Surrogate-model predictions

crystal & theory & remark & interfacial work of separation [J m-2] \\
\hline
V$_2$AlC(0001) (P6$_3$/mmc) on top of ThNi$_2$(10-11) (P6/mmm) & surrogate r2SCAN+rVV10 & - & 3.9 \\
P63/mcm Ta5N6(0001) on P-4m2 InGaSb2(100) [zincblende (110)] & surrogate r2SCAN+rVV10 & this method failed a lab check: work of separation & 1.9 \\
Ti$_3$Al(0001) (P6$_3$/mmc) on top of Re(0001) (P6$_3$/mmc) & surrogate r2SCAN+rVV10 & - & 5.2 \\
MnPt(110) (P4/mmm) on top of TiSi(210) (Pnma) & surrogate r2SCAN+rVV10 & - & 3.3 \\
Pm-3m ZrRu(100) on I4/mmm TaNi2(112) & surrogate r2SCAN+rVV10 & - & 6 \\
Ti$_3$Se$_4$(10-10) (P6$_3$/m) on top of Nb$_3$Se$_4$(10-10) (P6$_3$/m) & surrogate r2SCAN+rVV10 & - & 2.1 \\
AgCuS(110) (Cmcm) on top of Ge(110) (Fd-3m) & surrogate r2SCAN+rVV10 & - & 1.1 \\
Fe$_3$Al$_2$Si$_4$(001) (Cmcm) on top of ZrTe$_2$(0001) (P-3m1) & surrogate r2SCAN+rVV10 & - & 1.2 \\
Fd-3m LaNi2(100) on P63/mmc Ta3AlC2(0001) & surrogate r2SCAN+rVV10 & - & 3.8 \\
Fm-3m Ir(111) on Pm-3m HfIr3(111) & surrogate r2SCAN+rVV10 & - & 6.1 \\
Ta$_2$N(10-10) (P-31m) on top of SrCu$_2$O$_2$(100) (I4$_1$/amd) & surrogate r2SCAN+rVV10 & this method failed a lab check: work of separation & 2.9 \\
BaTiO$_3$(11-20) (R3m) on top of BeTe(110) (F-43m) & surrogate r2SCAN+rVV10 & - & 1.5 \\